Bi2SrGeS6 (R3, rhombohedral), 300 K / ML-r2SCAN+rVV10 / κL (isotopically pure): 0.8 W/mK